Crystal & Theory & Remark & Work of separation with slabs frozen at the interface geometry [J/m^2] \\
\hline
crystalline Hf$_{3}$Mo electrode on amorphous ZrO$_{2}$ & ML-r2SCAN & a learned potential made the glass & 4.40 \\
largely disordered Pt$_{3}$Cd electrode on amorphous SiO$_{2}$ & ML-r2SCAN & a learned potential made the glass & 0.58 \\
Ni$_{3}$Ir electrode on amorphous SiO$_{2}$ & ML-r2SCAN & a learned potential made the glass & 0.81 \\
crystalline ScZr electrode on amorphous HfO$_{2}$, interfacial oxygen 4.5 nm⁻² & ML-r2SCAN & a learned potential made the glass & 3.87 \\
WZr electrode on amorphous HfSiO$_{4}$ & ML-r2SCAN & a learned potential made the glass & 2.44 \\
PtRe electrode on amorphous Al$_{2}$O$_{3}$ & ML-r2SCAN & a learned potential made the glass & 1.52 \\
SnTa electrode on amorphous HfSiO$_{4}$ & ML-r2SCAN & a learned potential made the glass & 0.23 \\
crystalline TaZrN2 on amorphous Al2O3 & ML-r2SCAN & a learned potential made the glass & 1.06 \\